Surrogate-model predictions

* β-Ga2O3, Ga_O-V_Ga pair: ML-HSE06 (remark: shallow levels aren't counted) +2/+1 level relative to the VBM 2.83 eV